Machine-learning estimates, not calculations

Within ML-predicted hybrid DFT (HSE06), the $\mathrm{Ga_{O}}$-$\mathrm{Mg_{Ga}}$ complex in β-Ga$_2$O$_3$ is found to have a complex binding energy (($\mathrm{Ga_{O}}$-$\mathrm{Mg_{Ga}}$) (q = -2) formed from $\mathrm{Ga_{O}}$ (q = -1) + $\mathrm{Mg_{Ga}}$ (q = -1), positive = bound) of -0.82 eV. Cd on C's site next to P on C's site in 3C-SiC (space group F-43m) was studied in ML-hybrid DFT (HSE06), where its complex binding energy (($\mathrm{Cd_{C}}$-$\mathrm{P_{C}}$) (q = +2) formed from $\mathrm{Cd_{C}}$ (q = +1) + $\mathrm{P_{C}}$ (q = +1), positive = bound) equals -0.21 eV. The $\mathrm{Fe_{Al}}$-$\mathrm{Zn_{Al}}$ complex in 2H-AlN was studied in ML-hybrid DFT (HSE06), where its complex binding energy (($\mathrm{Fe_{Al}}$-$\mathrm{Zn_{Al}}$) (q = +1) formed from $\mathrm{Fe_{Al}}$ (q = +1) + $\mathrm{Zn_{Al}}$ (q = 0), positive = bound) equals 0.16 eV. The $\mathrm{Cl_{N}}$-$\mathrm{In_{Ga}}$ complex in α-GaN was studied in estimated hybrid DFT (HSE06), where its complex binding energy (neutral pair from neutral constituents, positive = bound) equals 0.25 eV.